Estimated by a model fitted to DFT

Q: What does ML-estimated r2SCAN+rVV10 give for a cubic Co₂FeAl (110)/tetragonal MoO₂ (101) stack?
A: The ideal work of separation is 2.2 J m-2.

Task: estimate the ML-estimated r2SCAN+rVV10 result for a rhombohedral SmSI (0001)/cubic AlP (111)A stack.
Answer: ideal work of separation 0.3 J m-2

Task: estimate the ML-estimated r2SCAN+rVV10 result for CuAu (101) on a MgF₂ (101) substrate (remark: this method failed a lab check: a work of adhesion's change between two substrates).
Answer: ideal work of separation 0.5 J m-2

Q: What does ML-estimated r2SCAN+rVV10 give for Fm-3m Au(111) on Pnma HfSi(001)?
A: The ideal work of separation is 2.9 J m-2.

Task: estimate the ML-estimated r2SCAN+rVV10 result for a hexagonal Pt₂Si₃ (0001)/tetragonal ZrSiO₄ (100) stack (remark: this method failed a lab check: work of separation).
Answer: ideal work of separation 1.2 J m-2

Task: estimate the ML-estimated r2SCAN+rVV10 result for a rhombohedral SrUO₄ (011̄2)/tetragonal BaO₂ (001) stack.
Answer: ideal work of separation 0.5 J m-2

Task: estimate the ML-estimated r2SCAN+rVV10 result for P42/mmc PtS(101) on Pmc21 ScAlN2(010) [wurtzite (10-10)].
Answer: ideal work of separation 1.7 J m-2

Task: estimate the ML-estimated r2SCAN+rVV10 result for an orthorhombic ScGe₂ (021)/orthorhombic CuTe (001) stack.
Answer: ideal work of separation 0.4 J m-2